# ML estimates

Calculations on a-Zr–Zn–Ti–O (20.5 at.% Zr, 7.9 at.% Zn, 7.6 at.% Ti and 64 at.% O) with ML-DFT-r2SCAN (remark: a learned potential made the glass) yield a static dielectric constant of 23.
With ML-r2SCAN+rVV10, we obtain for the TiCoSb(100)/YN(100) interface (remark: this method failed a lab check) a work of separation of 1.7 J/m².
Calculations on Ta5Se2 (I4/mmm) with ML-DFT-r2SCAN yield a predicted band gap of 0.0 eV.
Calculations on the Cu3Au(111)/ZnTiO3(0001) interface with ML-r2SCAN+rVV10 with HSE06 band edges yield an electron barrier of 2.2 eV.
Calculations on Li2Pb8Mg2As4S13 (100) (I222) with ML-DFT-r2SCAN yield an ionization potential of 5.2 eV.
With ML-r2SCAN+rVV10, we obtain for Sn4Te3Se (001) (Pm-3m) a surface energy of 0.3 J/m2.
With ML-r2SCAN+rVV10, we obtain for single-layer WSi2N4 on an IrTe2 electrode a unrelaxed work of separation of 0.3 J/m².
With ML-DFT-r2SCAN, we obtain for Ba3Mg10In (Immm) a plasma frequency of 2.7 eV.
With ML-r2SCAN+rVV10, we obtain for the HfS3(001)/MgGeO3(110) interface (remark: this method failed a lab check) a work of separation of 0.3 J/m².
Calculations on Ag2PdO2 (011) (Immm) with ML-DFT-r2SCAN yield an ionization potential of 5.4 eV.
Calculations on Pr7SiO7F11 (P2_1/c) with ML-r2SCAN+rVV10 yield a mean lattice thermal conductivity with one isotope of each element at 300 K by the Boltzmann equation in r2SCAN of 1.9 W/(m K).
With ML-r2SCAN+rVV10, we obtain for the Pb(111)/brookite-structured TiO2(110) interface (remark: this method failed a lab check) a work of separation of 0.5 J/m².
With ML-DFT-r2SCAN, we obtain for Mg3Zn2O5 (Cmcm) (remark: without LO-TO splitting) a highest zone-center phonon of 603 cm-1.
With an ML model of the study of a defect (r2SCAN, against HSE06's band edges, with one trapped carrier's self-interaction removed), we obtain for interstitial Pt in BP (F-43m) (remark: further charges may be stable) a defect's formation energy in mid-gap, under the growth that favours it of 5.9 eV.
With ML-r2SCAN+U+rVV10, we obtain for Nb3SeBr7 (P3m1) an electron effective mass of 2.8 m_e.
With ML-r2SCAN+rVV10, we obtain for the (10-1) surface of HfPoSe4 (P2/m) a surface energy of 0.3 J/m2.
Calculations on La2ReO5 (101) (Pnma) (from the bulk band edges) with ML-DFT-HSE06 yield an ionization potential of 4.4 eV.
Calculations on Ba3P2O6 (0001) (R-3m) (from the bulk band edges) with ML-DFT-r2SCAN yield an ionization potential of 3.2 eV.
With ML-r2SCAN, quasi-harmonic to first order, we obtain for PrBi2 (Cmmm) a mean linear thermal expansion at 300 K by r2SCAN of 15 10⁻⁶/K.
Calculations on Ba2Te2AsPO11 (P2_1) with ML-DFT-r2SCAN yield a shear modulus of 25 GPa.
With ML-DFT-r2SCAN, we obtain for Cd4Si3As5P3 (I2_12_12_1) (remark: without LO-TO splitting) a highest zone-center phonon of 474 cm-1.
With ML-DFT-r2SCAN, we obtain for AuP2 (Pna2_1) a mean lattice thermal conductivity with one isotope of each element at 300 K by the Boltzmann equation in r2SCAN of 1.5 W/(m K).
Calculations on S vacancy in RaMg2S3 (P-3m1) with ML-r2SCAN with HSE06 band edges (remark: further charges may be stable) yield a transition level above valence band (+1/0) of 2.6 eV.
With ML-r2SCAN+rVV10, we obtain for the CuInS2(110)/YGe(010) interface (remark: this method failed a lab check) a work of separation of 1.8 J/m².